Machine-learning estimates, not calculations

hexagonal LaGa2(0001) on a trigonal Ti2O(01-11) substrate; surrogate r2SCAN+rVV10; work of separation: 2.57 J/m²
cubic TaIr3(110) on a γ-Bi2MoO6(120) substrate; surrogate r2SCAN+rVV10 (remark: this method failed a lab check: work of separation); work of separation: 1.96 J/m²